Estimated by a model fitted to DFT

We ran surrogate r²SCAN+rVV10 on Pmmn RuB2(001) on Cmcm ScSi(001) and found that its work of separation is 3.27 J/m2. We ran surrogate r²SCAN+rVV10 on YbSi2 (10-11) deposited on SrNbO3 (100) and found that its work of separation is 1.77 J/m2. When Fm-3m Rh(100) on Pm-3m SrHg(100) is calculated with surrogate r²SCAN+rVV10, the work of separation is 3.04 J/m2. When V2C (110) deposited on Cs2TeCl6 (110) is calculated with surrogate r²SCAN+rVV10 (remark: this method failed a lab check: work of separation), the work of separation is 1.86 J/m2. We ran surrogate r²SCAN+rVV10 on Fm-3m Au(111) on Pnnm Pd2B(101) and found that its work of separation is 2.58 J/m2. We ran surrogate r²SCAN+rVV10 on Dy (10-10) deposited on Y3Ge5 (001) and found that its work of separation is 2.46 J/m2. We ran surrogate r²SCAN+rVV10 on Cmcm InI(111) on Fm-3m CaF2(111) and found that its work of separation is 0.26 J/m2. We ran surrogate r²SCAN+rVV10 on C2/m TaTe2(20-1) on R-3c Zr3O(0001) and found that its work of separation is 1.88 J/m2. When hexagonal Co (10-11) deposited on Ti2O3 (0001) is calculated with surrogate r²SCAN+rVV10, the work of separation is 2.58 J/m2. When Sr2Si (100) deposited on SrCaSi (100) is calculated with surrogate r²SCAN+rVV10, the work of separation is 1.47 J/m2. When Pm-3m ErMg(110) on P21/c LaTaO4(001) is calculated with surrogate r²SCAN+rVV10 (remark: this method failed a lab check: work of separation), the work of separation is 1.7 J/m2. We ran surrogate r²SCAN+rVV10 on Co2MnSi (111) deposited on PdCu3 (111) and found that its work of separation is 3.3 J/m2. When Ru (10-10) deposited on TmIn3 (100) is calculated with surrogate r²SCAN+rVV10, the work of separation is 3.52 J/m2. We ran surrogate r²SCAN+rVV10 on Nb3Ge (100) deposited on Ti (0001) and found that its work of separation is 4.31 J/m2. When HfTe2 (0001) deposited on Ti3AlC2 (0001) is calculated with surrogate r²SCAN+rVV10, the work of separation is 1.86 J/m2. When Fd-3m LiZn(100) on Pnnm RuP2(101) is calculated with surrogate r²SCAN+rVV10 (remark: this method failed a lab check: work of separation), the work of separation is 2.49 J/m2.